1. ScGaN2 (P2/m): ML-r2SCAN meta-GGA optical dielectric constant calculated with r2SCAN 6.82
2. LaAl3N4 (Pm), N on Al's site, in the growth that favours it most: ML-r2SCAN with HSE06 band edges (remark: further charges may be stable) E_form (EF at midgap) 5.87 eV
3. Zn2Si2C3 (#119): ML-HSE06 hybrid DFT predicted E_gap 1.20 eV
4. Sr2NiPdP2 (#187): ML-r2SCAN meta-GGA rigidity modulus 41.7 GPa